Estimated by a model fitted to DFT

formula & theory & remark & work of separation [J/m²] \\
\hline
antimony(0001) [R-3m] grown on antimony telluride (0001) [R-3m] & ML-predicted r2SCAN+rVV10 & this method failed a lab check: work of separation & 0.39 \\
aluminum(100) [Fm-3m] grown on BaMg$_2$P$_2$(0001) [P-3m1] & ML-predicted r2SCAN+rVV10 & this method failed a lab check: work of separation & 0.87 \\
barium indate (100) [Ima2] grown on rhodium(III) sulfide (100) [Pbcn] & ML-predicted r2SCAN+rVV10 & - & 1.71 \\
P63/mmc TaS2(0001) on Pm-3m BaZrO3(100) & ML-predicted r2SCAN+rVV10 & this method failed a lab check: work of separation & 0.62 \\
Pm-3m PrMg(100) on P-3m1 Sc2C(0001) & ML-predicted r2SCAN+rVV10 & - & 1.78 \\
zinc(0001) [P6$_3$/mmc] grown on cobalt monosilicide (111) [P2$_1$3] & ML-predicted r2SCAN+rVV10 & - & 2.72 \\
indium(110) [I4/mmm] grown on tantalum nitride (10-10) [P-62m] & ML-predicted r2SCAN+rVV10 & - & 2.42 \\
Pbam Ru5Si3(010) on Fm-3m NdN(100) & ML-predicted r2SCAN+rVV10 & this method failed a lab check: work of separation & 2.45 \\